- Li2BiAuO4 [I4/mcm]: ML-HSE06 predicted least direct gap 2.25 eV